Rough figures, taken from calculations and perturbed at random

According to approximate HSE06, Be on Si's site next to P on C's site in 4H-SiC (P63mc) has a binding energy of the complex (Fermi level at the conduction band minimum, > 0 is attractive) of 1.92 eV. According to approximate HSE06, the (C_O–Sr_Hf) defect complex in m-HfO2 (remark: the host may rearrange around Sr_Hf(0)) has a binding energy of the complex (neutral pair from neutral constituents, > 0 is attractive) of 5 eV.